Learned estimates of DFT results for materials that may not exist (not simulated directly).

According to ML-r²SCAN+rVV10 with HSE06 band edges, the NiTe₂/GaS monolayer junction (remark: this method failed a lab check) has an electron injection barrier of 0.98 eV.
According to ML-r²SCAN+rVV10, non-crystalline hafnium yttrium oxynitride (Y/(Hf+Y) = 0.13, N/(N+O) = 0.2) (remark: a learned potential made the glass) has a ρ of 9.20 g/cm^3.
At the ML-r²SCAN with hybrid band edges level, the TiₓSi₁₋ₓO₂ (x = 0.6)–Si interface (remark: a learned potential made the glass; this method failed a lab check) shows a conduction band offset (CBO, Ti₀.₆Si₀.₄O₂ relative to Si) of 0.71 eV.
At the ML-r2SCAN meta-GGA level, Rb3Na2LiCd3H12 [P21/m] shows a heat of formation of -0.21 eV per atom.
At the ML-r2SCAN meta-GGA level, triclinic Al₈In₃LuP₁₂ [P1, no. 1] shows a heat of formation of -0.66 eV per atom.
According to ML-HSE06 on a learned potential's paths, O vacancy diffusion in cubic PdNi₆O₈ [Fm3̄m, no. 225] (ion charge: -2, path: the easiest) has a migration energy barrier of 1.86 eV.
According to ML-r²SCAN+rVV10 with HSE06 band edges, CrI₃ (0001) [R3̄]/Pr₂O₂Te (101) [I4/mmm], fit 2 (remark: 4f levels left out) has a valence band lineup (CrI₃ measured from Pr₂O₂Te) of -1.21 eV.
According to ML-r²SCAN+rVV10 with HSE06 band edges, Im-3m Fe(100) on P21/c SrNb2O6(010) (remark: this method failed a lab check) has an electron injection barrier of 0.48 eV.